Estimated by a model fitted to DFT

crystal, theory, remark, ideal work of separation (W_sep) [J/m²]
Pm-3m Sr3SnO(100) on Pnma YAlO3(001), ML-r2SCAN+rVV10, this method failed a lab check: work of separation, 0.97
Pm-3m AuZn(110) on Im-3m Li(100), ML-r2SCAN+rVV10, -, 2.27
Pd7Se4(010) grown on Ag2BaS2(10-11), ML-r2SCAN+rVV10, this method failed a lab check: work of separation, 1.18
TiSb2(110) grown on CoSi2(111), ML-r2SCAN+rVV10, -, 2.03